Machine-learning estimates, not calculations

## Sr(111) on a WB(110) substrate
ML-estimated r2SCAN+rVV10 results
remark: this method has passed no lab check, and failed one on pairs that react
work of separation W_sep: 2.1 J/m^2

## NbSe3(10-1) (P21/m) on Y2Si2O7(110) (C2/m)
ML-estimated r2SCAN+rVV10 results
remark: this method failed a lab check: work of separation
work of separation W_sep: 0.4 J/m^2

## NbSe2(0001) (P63/mmc) on Bi2O3(010) (P21/c)
ML-estimated r2SCAN+rVV10 results
remark: this method failed a lab check: work of separation
work of separation W_sep: 0.3 J/m^2

## LaSF(101) (P4/nmm) on ZnSe(100) (F-43m)
ML-estimated r2SCAN+rVV10 results
work of separation W_sep: 0.8 J/m^2

## C2/c Ba2ZnO3(001) on R-3 La4Ti3O12(10-14)
ML-estimated r2SCAN+rVV10 results
work of separation W_sep: 1.5 J/m^2

## Im-3m K(100) on I4/mmm TiAl3(101)
ML-estimated r2SCAN+rVV10 results
work of separation W_sep: 1 J/m^2

## TaP(101) (I41md) on PtAs2(110) (Pa-3)
ML-estimated r2SCAN+rVV10 results
remark: this method failed a lab check: work of separation
work of separation W_sep: 2.8 J/m^2

## V3Sn(100) (Pm-3n) on MoP2(010) (Cmc21)
ML-estimated r2SCAN+rVV10 results
work of separation W_sep: 3 J/m^2

## YbIn(111) (Pm-3m) on Al2O3(01-12) (R-3c)
ML-estimated r2SCAN+rVV10 results
remark: this method failed a lab check: work of separation
work of separation W_sep: 1.4 J/m^2

## PtTe(0001) (R-3m) on BaI2(001) (Pnma)
ML-estimated r2SCAN+rVV10 results
remark: this method failed a lab check: work of separation
work of separation W_sep: 0.3 J/m^2

## Na(110) (Im-3m) on TaO2(110) (P42/mnm)
ML-estimated r2SCAN+rVV10 results
work of separation W_sep: 1.1 J/m^2

## TaIr3(100) (Pm-3m) on CsF(100) (Fm-3m)
ML-estimated r2SCAN+rVV10 results
remark: this method failed a lab check: work of separation
work of separation W_sep: 0.7 J/m^2

## NbGe2(10-10) (P6222) on CaWO4(101) (I41/a)
ML-estimated r2SCAN+rVV10 results
remark: this method failed a lab check: work of separation
work of separation W_sep: 1 J/m^2

## Ru(0001) (P63/mmc) on LaMg(111) (Pm-3m)
ML-estimated r2SCAN+rVV10 results
work of separation W_sep: 3.1 J/m^2

## Pm-3m FeRh(110) on P63/mmc AlTi4N3(0001)
ML-estimated r2SCAN+rVV10 results
work of separation W_sep: 4.7 J/m^2

## Co(0001) (P63/mmc) on BaCu2Se2(001) (Pnma)
ML-estimated r2SCAN+rVV10 results
remark: this method failed a lab check: work of separation
work of separation W_sep: 2.1 J/m^2

## RuAl(110) (Pm-3m) on CaPtO3(110) (Cmcm)
ML-estimated r2SCAN+rVV10 results
remark: this method failed a lab check: work of separation
work of separation W_sep: 3.8 J/m^2

## Mg3NF3(100) (Pm-3m) on MnTe(10-10) (P63/mmc)
ML-estimated r2SCAN+rVV10 results
work of separation W_sep: 0.4 J/m^2

## La3TaO7(001) (Cmcm) on Bi2O2Se(101) (I4/mmm)
ML-estimated r2SCAN+rVV10 results
work of separation W_sep: 1 J/m^2

## Ta5Ge3(101) (I4/mcm) on SrCu2O2(100) (I41/amd)
ML-estimated r2SCAN+rVV10 results
remark: this method failed a lab check: work of separation
work of separation W_sep: 2.2 J/m^2

## P42/mnm TaO2(100) on P-6m2 NbN(10-10)
ML-estimated r2SCAN+rVV10 results
work of separation W_sep: 2.3 J/m^2

## Cd(0001) on a NiGe(011) substrate
ML-estimated r2SCAN+rVV10 results
remark: this method has passed no lab check, and failed one on pairs that react
work of separation W_sep: 1.4 J/m^2

## ZrRu(110) (Pm-3m) on K2PtS2(011) (Immm)
ML-estimated r2SCAN+rVV10 results
remark: this method failed a lab check: work of separation
work of separation W_sep: 1.1 J/m^2

## Mo3Si(110) (Pm-3n) on PdCoO2(0001) (R-3m)
ML-estimated r2SCAN+rVV10 results
work of separation W_sep: 5.3 J/m^2